Crystal; Symmetry; Theory; Result
Sr2Bi2Al15; R-3m; ML-DFT (r2SCAN); ħω_p 4.8 eV
Au12Sn8Cu10Zn6Sr3; No. 1; ML-DFT (r2SCAN); ħω_p 3.9 eV
Zr3Mg4Y; No. 229; ML-DFT (r2SCAN); ħω_p 2.7 eV
CuNiS4; C2/c; ML-r2SCAN+rVV10; ħω_p 1.2 eV
Nd3Pd2Si2; Immm; ML-DFT (r2SCAN); ħω_p 2.5 eV
Tm5Sb3; No. 193; ML-r2SCAN+rVV10; ħω_p 2.8 eV
SnCo11Ga2Hf3; No. 166; ML-DFT (r2SCAN); ħω_p 2.5 eV
La3PtAg; C2/m; ML-DFT (r2SCAN); ħω_p 2.3 eV
Ga3PdY8Te4; No. 141; ML-r2SCAN+rVV10; ħω_p 1.8 eV
Ni16FeCa2; No. 160; ML-DFT (r2SCAN); ħω_p 3.4 eV
Ni5Ho2B4; No. 12; ML-DFT (r2SCAN); ħω_p 3.0 eV
TiNi2Ge; No. 225; ML-DFT (r2SCAN); ħω_p 3.8 eV
InGaHf2; No. 12; ML-r2SCAN, from the Fermi surface; average plasma frequency 3.4 eV
Y2Au2HfLa; No. 187; ML-DFT (r2SCAN); ħω_p 2.7 eV
KSrCu2Si4Rh2; No. 164; ML-DFT (r2SCAN); ħω_p 4.5 eV
Ba2Ag3Pd3Pt4; P6/mmm; ML-DFT (r2SCAN); ħω_p 3.5 eV
SrAu3Zn3; P-6m2; ML-DFT (r2SCAN); ħω_p 5.6 eV
YNi2B2C; P4/mmm; ML-r2SCAN, from the Fermi surface; average plasma frequency 4.8 eV
Y2SmIn3; R-3m; ML-DFT (r2SCAN); ħω_p 3.5 eV
AlRu2Ca2; No. 71; ML-DFT (r2SCAN); ħω_p 4.5 eV
Ge5Zn3; No. 123; ML-r2SCAN+rVV10; ħω_p 7.5 eV
PtNb5; No. 12; ML-DFT (r2SCAN); ħω_p 5.1 eV
GaNiSi; No. 216; ML-DFT (r2SCAN); ħω_p 7.7 eV
Zr2Se3; No. 62; ML-DFT (r2SCAN); ħω_p 1.3 eV
Pd2Al3Ca; No. 143; ML-DFT (r2SCAN); ħω_p 3.8 eV
AgMg2Sc; No. 63; ML-DFT (r2SCAN); ħω_p 3.9 eV
PdNi2Cr; No. 12; ML-DFT (r2SCAN); ħω_p 3.2 eV
CuRh4Hf3; No. 47; ML-DFT (r2SCAN); ħω_p 4.0 eV
AuZr4N2; No. 63; ML-DFT (r2SCAN); ħω_p 3.2 eV
SrPt6Sb; No. 1; ML-DFT (r2SCAN); ħω_p 2.7 eV
YPd7As2; P-4m2; ML-DFT (r2SCAN); ħω_p 3.5 eV
ScGa; Pnma; ML-DFT (r2SCAN); ħω_p 3.1 eV